Surrogate-model predictions

Compound; Method; Remark; Work of separation [J/m²]
Fm-3m Ca(110) deposited on P21/c LaTaO4(100); ML-r2SCAN+rVV10; this method failed a lab check: work of separation; 1.47
C2/c SrGa4O7(001) deposited on P213 RuSi(110); ML-r2SCAN+rVV10; -; 1.54
P63/mmc Ta2GaC(0001) deposited on I4/mcm Ni2B(101); ML-r2SCAN+rVV10; -; 5.27
Fd-3m LuRh2(111) deposited on F-43m InAs(100); ML-r2SCAN+rVV10; this method failed a lab check: work of separation; 2.57
P6/mmm SrPd5(10-10) deposited on Fd-3m LiGa(111); ML-r2SCAN+rVV10; -; 2.71
Pm-3m MgPd(110) deposited on P4/mmm NbIr(101); ML-r2SCAN+rVV10; -; 3
I4/mmm TiAl3(001) deposited on Pm-3m ScRh3(100); ML-r2SCAN+rVV10; -; 6.43
Cmcm Pd3Te2(010) deposited on P4/mmm MnIr(112); ML-r2SCAN+rVV10; -; 3
Pca21 ZrO2(100) deposited on Pnma La2TiO5(100); ML-r2SCAN+rVV10; -; 1.89
rock salt-type LiCl(001)–Ce(111) interface; ML-r2SCAN+rVV10; this method failed a lab check: a work of adhesion's change between two substrates; 0.49
Pm-3n Nb3Au(100) deposited on P6/mmm YCu5(10-10); ML-r2SCAN+rVV10; -; 3.45
Pm-3m ErMg(111) deposited on R-3m Sr3P2O8(0001); ML-r2SCAN+rVV10; this method failed a lab check: work of separation; 1.51
Ga(010) on SrMoO4(112) (scheelite structure); ML-r2SCAN+rVV10; this method failed a lab check: a work of adhesion's change between two substrates; 0.66
I4/m Hf5Te4(110) deposited on Cmce BaSiN2(010); ML-r2SCAN+rVV10; this method failed a lab check: work of separation; 0.38
R3m KBrO3(11-20) deposited on Fm-3m KCl(100); ML-r2SCAN+rVV10; -; 0.24
P6/mmm YB2(10-11) deposited on Pnma Sr2Si(001); ML-r2SCAN+rVV10; this method failed a lab check: work of separation; 1.28
Pna21 MgSiN2(010) deposited on Fm-3m Rb2SnCl6(100); ML-r2SCAN+rVV10; -; 0.37
Pm-3m ScPd3(111) deposited on P63/mmc MoSe2(0001); ML-r2SCAN+rVV10; this method failed a lab check: work of separation; 1.35
P63/mmc Os(0001) deposited on Pnma ScAlO3(100); ML-r2SCAN+rVV10; this method failed a lab check: work of separation; 1.68
Pm-3m SmRh(100) on Pnma SrNbO3(010); ML-r2SCAN+rVV10; -; 2.88
Fm-3m Pb(111) on P-3m1 MgCl2(0001); ML-r2SCAN+rVV10; this method failed a lab check: work of separation; 0.23
R-3m RbYS2(10-14) deposited on Pnma SnS(100); ML-r2SCAN+rVV10; -; 0.44
P42/mnm TaO2(100) on P-3m1 CaMg2Bi2(0001); ML-r2SCAN+rVV10; this method failed a lab check: work of separation; 0.99
P4/nmm BaHfN2(001) deposited on F-43m InSb(100); ML-r2SCAN+rVV10; -; 0.87
Immm Nb3B4(001) deposited on Im-3m Nb(110); ML-r2SCAN+rVV10; -; 4.23
P4/nmm CuMnAs(100) on Pm-3m MgAu(100); ML-r2SCAN+rVV10; -; 2
Pm-3m LaB6(111) deposited on I4/mmm Ba2PbO4(001); ML-r2SCAN+rVV10; this method failed a lab check: work of separation; 1.2
Fm-3m TiN(100) deposited on P2/c ZnWO4(111); ML-r2SCAN+rVV10; this method failed a lab check: work of separation; 1.04
Au(001) on ThO2(111) (fluorite structure); ML-r2SCAN+rVV10; this method failed a lab check: a work of adhesion's change between two substrates; 0.81
Pm-3m LuPd(110) deposited on Fm-3m Ca(100); ML-r2SCAN+rVV10; -; 1.48
Pm-3m ScAl3(100) deposited on P6/mmm MgB2(10-11); ML-r2SCAN+rVV10; -; 2.32
Pm-3m TmAu(111) deposited on P-3m1 Mg3Sb2(10-11); ML-r2SCAN+rVV10; this method failed a lab check: work of separation; 1.54